ML estimates for known or invented materials:

ML-r²SCAN run on Hf6Sc2NiN9 (space group R3m, rhombohedral) finished: estimated bandgap energy = 0.00 eV
ML-HSE run on Cd2In6Si2AsP9 (space group C2, monoclinic) finished: estimated bandgap energy = 1.72 eV
ML-r²SCAN run on Mg3Ni2Sn (space group Fd-3m, cubic) finished: rigidity modulus = 47.9 GPa
ML-r²SCAN run on ScVSiC (space group P6_3mc, hexagonal) finished: estimated bandgap energy = 0.00 eV
ML-r²SCAN run on Zr4InAlC2 (space group P-3m1) finished: estimated bandgap energy = 0.00 eV
ML-r²SCAN run on SrTi4Si2(041) surface (space group Cmmm, orthorhombic) finished: work function φ = 3.42 eV
ML-r²SCAN run on Na12Li4Sn2S9O3 (space group C2, monoclinic) finished: CBM effective mass = 0.41 m_e
ML-HSE run on Ag2ZnSiTe4 (space group I-4, tetragonal), lithium substitutional on zinc (remark: further charges may be stable) finished: acceptor ionization energy (-1/0) = 0.04 eV